Surrogate-model predictions

We ran estimated r2SCAN+rVV10 on a CuZn (110) coating on PtSi (210) (remark: this method has passed no lab check, and failed one on pairs that react) and found that its ideal work of separation is 2.38 J m⁻².
When the tetragonal TlInTe2 (110)/orthorhombic Sr2Sn (001) interface is calculated with estimated r2SCAN+rVV10, the ideal work of separation is 1.19 J m⁻².
When the cubic ThN (110)/oP10-CrB4 (001) interface is calculated with estimated r2SCAN+rVV10, the ideal work of separation is 2.59 J m⁻².
When the hexagonal SrAg5 (10-10)/orthorhombic PbO (100) interface is calculated with estimated r2SCAN+rVV10 (remark: this method failed a lab check: work of separation), the ideal work of separation is 0.7 J m⁻².
When the AlB2-type YSi2 (10-10)/cubic Mo3Ga (110) interface is calculated with estimated r2SCAN+rVV10, the ideal work of separation is 4.65 J m⁻².
When the hexagonal Sm (0001)/cubic Ir (111) interface is calculated with estimated r2SCAN+rVV10, the ideal work of separation is 4.43 J m⁻².
When the orthorhombic Ru5Si3 (010)/cubic YB12 (100) interface is calculated with estimated r2SCAN+rVV10, the ideal work of separation is 4.53 J m⁻².
We ran estimated r2SCAN+rVV10 on the spinel MgIn2S4 (100)/rock-salt KH (100) interface and found that its ideal work of separation is 0.38 J m⁻².